- P63/mmc MoSe2(0001) on R-3m RbDyO2(0001): ML-r2SCAN+rVV10 with HSE06 band edges (remark: 4f levels left out) valence offset (film less substrate) -0.33 eV
- Fm-3m NaCl(110)/Pa-3 RuTe<sub>2</sub>(100): ML-r2SCAN+rVV10 with HSE06 band edges valence offset (film less substrate) -2.70 eV